Machine-learning estimates, not calculations

zinc (0001) (P6_3/mmc) on top of YMg (100) (Pm-3m); ML-r²SCAN+rVV10; W_sep: 2.32 J m⁻²
P63/mmc RhTe(10-10) on Fm-3m NaBr(110); ML-r²SCAN+rVV10 (remark: this method failed a lab check: work of separation); W_sep: 0.38 J m⁻²